Rough figures, taken from calculations and perturbed at random

1. 4H-SiC, Ga_Si-S_C complex: approximate HSE06 hybrid DFT (remark: at or just beyond a band edge in HSE06) (0/-1) acceptor level below the conduction band -0.41 eV
2. β-Ga2O3 (C2/m), In on Ga's site next to a vacancy of Ga: approximate HSE06 hybrid DFT (remark: In_Ga–v_Ga can rearrange into a lower defect; the host may rearrange around v_Ga(-2); v_Ga can rearrange into a lower defect) pairing energy (In_Ga× + V_Ga′′ → (In_Ga-V_Ga)′′, > 0 is attractive) 0.27 eV
3. monoclinic HfO2 (P2_1/c), Lu_Hf-Mg_Hf complex: approximate HSE06 hybrid DFT (remark: the host may rearrange around Lu_Hf–Mg_Hf(+2); the host may rearrange around Lu_Hf–Mg_Hf(+1)) (+2/+1) double donor level above the valence band 0.24 eV
4. wurtzite AlN (P6_3mc), B_Al-Hf_Al complex: approximate HSE06 hybrid DFT pairing energy (B_Al× + Hf_Al• → (B_Al-Hf_Al)•, > 0 is attractive) -0.11 eV
5. theta-Al2O3 (C2/m), Ga_Al-Mg_Al complex: approximate HSE06 hybrid DFT (0/-1) acceptor level above the valence band 0.31 eV
6. HfZrO4 (Pc), La_Zr-Mg_Hf complex, ordered alloy phase: approximate HSE06 hybrid DFT (remark: the host may rearrange around La_Zr–Mg_Hf(+2); the host may rearrange around La_Zr(+2); the host may rearrange around Mg_Hf(+1); a lower state of Mg_Hf(+1) may be missing) pairing energy (Fermi level at the host's own trapped hole's level, > 0 is attractive) 0.94 eV
7. wurtzite GaN, Li_Ga-Zn_Ga complex: approximate HSE06 hybrid DFT (-1/-2) double acceptor level above the valence band 0.85 eV
8. monoclinic ZrO2 (P21/c), Sr on Zr's site next to Ti on Zr's site: approximate HSE06 hybrid DFT (-2/-3) triple acceptor level above the valence band 4.43 eV